Surrogate-model predictions

* wurtzite AlN, Fe interstitial beside a Ba_Al substitution: estimated HSE06 (remark: shallow levels aren't counted) transition level above valence band (+3/+2) 0.04 eV